These calculated values have been blurred a little, so none is exact

approximate HSE06 run on polar orthorhombic HfO2, C_O-C_O pair (remark: a level of C_O–C_O may be missing) finished: transition level above valence band (0/-1) = 4.11 eV
approximate HSE06 run on monoclinic ZrO2 (space group P21/c), Sc_Zr-V_O complex finished: transition level above valence band (+2/+1) = 0.55 eV